Machine-learning estimates, not calculations

We ran ML-r2SCAN+rVV10 on Pm-3m ScAl3(110) on Pm-3m SrZrO3(110) (remark: this method failed a lab check: work of separation) and found that its separation work is 1.9 J/m2.

When a hexagonal InN (101̄0)/orthorhombic Ag₂O₃ (110) stack is calculated with ML-r2SCAN+rVV10, the separation work is 2.5 J/m2.

We ran ML-r2SCAN+rVV10 on an orthorhombic Pt₂Ge₃ (100)/rhombohedral NaYS₂ (101̄1) stack (remark: this method failed a lab check: work of separation) and found that its separation work is 1.1 J/m2.

We ran ML-r2SCAN+rVV10 on a cubic RhSi (110)/monoclinic MgV₂O₆ (001) stack (remark: this method failed a lab check: work of separation) and found that its separation work is 0.8 J/m2.

When a rhombohedral TiNb₃O₆ (101̄1)/orthorhombic Sc₂Se₃ (001) stack is calculated with ML-r2SCAN+rVV10, the separation work is 1.2 J/m2.

We ran ML-r2SCAN+rVV10 on Sc(0001) on Ti5Si3(10−10) (Mn5Si3 structure) (remark: this method has passed no lab check, and failed one on pairs that react) and found that its ideal work of separation (W_sep) is 3.3 J/m2.

We ran ML-r2SCAN+rVV10 on an α-W (110)/cubic MgSe₂ (110) stack (remark: this method failed a lab check: work of separation) and found that its separation work is 2.8 J/m2.

We ran ML-r2SCAN+rVV10 on Pm-3m TiRu(110) on Pm-3m Sc3InN(100) and found that its separation work is 3.7 J/m2.

We ran ML-r2SCAN+rVV10 on a cubic CoSi₂ (111)/tetragonal Ca₂ZnN₂ (110) stack (remark: this method failed a lab check: work of separation) and found that its separation work is 2 J/m2.

When I4/mcm CuAl2(101) on P63/mmc Ti2GaN(0001) is calculated with ML-r2SCAN+rVV10, the separation work is 3.9 J/m2.

We ran ML-r2SCAN+rVV10 on P63mc MoN(11-20) on P-3m1 TiS2(0001) (remark: this method failed a lab check: work of separation) and found that its separation work is 1.6 J/m2.

When a cubic Co₂MnGa (111)/cubic GaAs (111)A stack is calculated with ML-r2SCAN+rVV10 (remark: this method failed a lab check: work of separation), the separation work is 2.8 J/m2.

When P4/mmm TaRu(101) on P63mc BeO(10-10) is calculated with ML-r2SCAN+rVV10 (remark: this method failed a lab check: work of separation), the separation work is 1.6 J/m2.

We ran ML-r2SCAN+rVV10 on a face-centered cubic Ni (100)/orthorhombic Cd₂GeAs₄ (001) stack (remark: this method failed a lab check: work of separation) and found that its separation work is 2.2 J/m2.

We ran ML-r2SCAN+rVV10 on P6/mmm VB2(10-11) on Fm-3m Al(111) and found that its separation work is 2.4 J/m2.

We ran ML-r2SCAN+rVV10 on P6/mmm YSi2(11-20) on P63/mmc Be(0001) and found that its separation work is 1.9 J/m2.

When a fcc Co (111)/tetragonal AlInP₂ (001) [zincblende (100)] stack is calculated with ML-r2SCAN+rVV10 (remark: this method failed a lab check: work of separation), the separation work is 1.8 J/m2.

We ran ML-r2SCAN+rVV10 on the interface between Pt (001) and Ti₂N (110) (anti-rutile structure) (remark: this method has passed no lab check, and failed one on pairs that react) and found that its ideal work of separation (W_sep) is 5.2 J/m2.

When a cubic Co₂MnGa (110)/orthorhombic FeSe₂ (101) stack is calculated with ML-r2SCAN+rVV10 (remark: this method failed a lab check: work of separation), the separation work is 2.1 J/m2.

When Tl(0001) on NaCl(001) (rock salt structure) is calculated with ML-r2SCAN+rVV10 (remark: this method failed a lab check: a work of adhesion's change between two substrates), the ideal work of separation (W_sep) is 0.3 J/m2.

We ran ML-r2SCAN+rVV10 on Pm-3m ZrRh3(111) on Pm-3m VIr3(111) and found that its separation work is 5.9 J/m2.

We ran ML-r2SCAN+rVV10 on a cubic ScSb (100)/rhombohedral BaTiF₆ (112̄0) stack (remark: this method failed a lab check: work of separation) and found that its separation work is 0.4 J/m2.

When a B2 VTc (110)/cubic BaSnO₃ (110) stack is calculated with ML-r2SCAN+rVV10 (remark: this method failed a lab check: work of separation), the separation work is 2.9 J/m2.

When the interface between Cd (0001) and N-terminated Ti₃AlN (111) (antiperovskite structure) is calculated with ML-r2SCAN+rVV10 (remark: this method has passed no lab check, and failed one on pairs that react), the ideal work of separation (W_sep) is 1.5 J/m2.